Machine-learning estimates for possibly hypothetical materials (not simulated directly):

| Crystal | Space group | Theory | Result |
|---|---|---|---|
| As2CrCu4Se6Te6Tm3 | C2 | ML-r²SCAN+rVV10 and PBEsol+U | electronic permittivity 18.0 |
| KSrB5H8F8 | P21 | ML-HSE06 hybrid DFT | electronic permittivity 2.03 |
| Gd4O7Se3Si2 | I41/amd | ML-HSE06 hybrid DFT | electronic permittivity 5.08 |
| CaHfN2 | P4/nmm | ML-HSE06 hybrid DFT | electronic permittivity 5.76 |
| Cl3NY2 | C2/m | ML-r2SCAN meta-GGA | electronic permittivity 3.76 |
| RbFeBr3 | P63/mmc | ML-r²SCAN+U+rVV10 and HSE06 | electronic permittivity 3.32 |
| Sr2GaSbW3O15 | P-1 | ML-HSE06 hybrid DFT | electronic permittivity 3.70 |
| Cd2HgTe3 | C2/c | ML-r²SCAN and r²SCAN+rVV10 | electronic permittivity 10.6 |
| AlCdGaHfSe7Tl2 | C2/m | ML-HSE06 hybrid DFT | electronic permittivity 7.73 |
| Ag3AlS3 | P21/c | ML-r2SCAN meta-GGA | electronic permittivity by r2SCAN 6.55 |
| Y4MgNb3O12 | P-1 | ML-HSE06 hybrid DFT | electronic permittivity 5.12 |
| Ca9MgMnNb16O35 | Cm | ML-r2SCAN meta-GGA | electronic permittivity by r2SCAN 6.09 |
| Ca2(N2O4)Cl2·2H2O | C2/m | ML-r2SCAN meta-GGA | electronic permittivity 2.54 |
| EuF6KLi2 | P21/c | ML-HSE06 hybrid DFT | electronic permittivity 2.02 |
| H2SnSr3 | Cmcm | ML-r2SCAN meta-GGA | electronic permittivity 10.4 |
| BO5SrV | P4/mmm | ML-HSE06 hybrid DFT | electronic permittivity 3.42 |